A fitted model's guesses.

ML-r2SCAN meta-GGA run on La3CeO4Se3 (space group Amm2) finished: formation enthalpy = -3.17 eV/atom
ML-HSE06 hybrid DFT run on MgBe3SiB3V3O18 (space group P-6c2) finished: formation enthalpy = -2.59 eV/atom
ML-r2SCAN meta-GGA run on Y3ScO7 (space group Cmcm) finished: average lattice thermal conductivity κL at 300 K without isotope scattering (Boltzmann transport equation, r2SCAN) = 2.85 W m⁻¹ K⁻¹
ML-HSE06 on a learned potential's paths run on Mn5Te3IrS4 (space group P4122), S diffusion via vacancies, ion charge: -2, path: the easiest finished: barrier height for migration = 1.46 eV
ML-r2SCAN meta-GGA run on YbNpSi2O7 (space group C2) finished: predicted energy gap = 0.00 eV
ML-HSE06 hybrid DFT run on Cu6TaNbS8 (space group P-4m2), V_Nb (remark: further charges may be stable) finished: acceptor level (-/0) above Ev = 1.12 eV
ML-HSE06 hybrid DFT run on Na3MnGa3O8 (space group R-3m) finished: predicted energy gap = 4.10 eV
ML-DD-RSH-CAM run on MgZn3O4 (space group Pmn21), Li on Mg's site (remark: further charges may be stable) finished: donor level (0/+) above Ev = 1.14 eV
ML-r2SCAN+rVV10 run on rutile-type TiO2(100) covered by Co(0001) (remark: this method failed a lab check) finished: interfacial cleavage energy = 1.08 J/m²
an ML model of a learned potential run on amorphous Y16La15.2Ga5.5Ta2.3O60.9 finished: volumetric mass density = 5.54 g cm⁻³
ML-r2SCAN meta-GGA run on amorphous cobalt-germanium-boron (74 at.% Co, 6 at.% Ge and 20 at.% B) (remark: a learned potential made the glass) finished: E_form = 0.03 eV/atom
ML-GW (G0W0 from r2SCAN) run on FeWF6 (space group P-1) finished: predicted energy gap = 2.17 eV
ML-r2SCAN meta-GGA run on SrGd3YSi3O13 (space group P63), (10-10) facet, from the bulk band edges finished: VBM depth below vacuum = 6.76 eV
ML-r2SCAN meta-GGA run on Zr3Mo–a-Al2O3 interface, with 7 interfacial O atoms per nm² (remark: a learned potential made the glass; this method failed a lab check) finished: effective metal work function = 3.44 eV
ML-r2SCAN meta-GGA run on N3Pt2Mg2 (space group P1) finished: unscreened plasma frequency = 2.80 eV
ML-r2SCAN+rVV10 run on B3AsS3 (space group Pmn21), (1 0 0) facet finished: VBM depth below vacuum = 5.60 eV